{"compound": "Y2O3 (11-20)", "space_group": "No. 167", "system": "from the bulk band edges", "method": "ML-r2SCAN meta-GGA", "ionization energy [eV]": 5.7}
{"compound": "Li2Se2O6·2H2O (210)", "space_group": "No. 62", "system": "from the bulk band edges", "method": "ML-r2SCAN meta-GGA", "ionization energy [eV]": 7.6}
{"compound": "AuBa2GaS4", "space_group": "P21/m", "system": "(10-4) surface, from the bulk band edges", "method": "ML-HSE06 hybrid DFT", "ionization energy [eV]": 4.7}
{"compound": "InCdHgSe3 (211)", "space_group": "No. 2", "system": "from the bulk band edges", "method": "ML-r2SCAN+rVV10", "ionization energy [eV]": 5.7}
{"compound": "BaGeAs2O8 (100)", "space_group": "No. 12", "system": "from the bulk band edges", "method": "ML-r2SCAN meta-GGA", "ionization energy [eV]": 9.3}
{"compound": "VScO4 (20-3)", "space_group": "No. 12", "system": "from the bulk band edges", "method": "ML-HSE06 hybrid DFT", "ionization energy [eV]": 8.5}
{"compound": "VCuF6 (110)", "space_group": "No. 2", "system": "from the bulk band edges", "method": "ML-r2SCAN+U", "ionization energy [eV]": 8.2}
{"compound": "GdHS", "space_group": "P-6m2", "system": "(0001) surface, from the bulk band edges", "method": "ML-HSE06 hybrid DFT", "ionization energy [eV]": 6.6}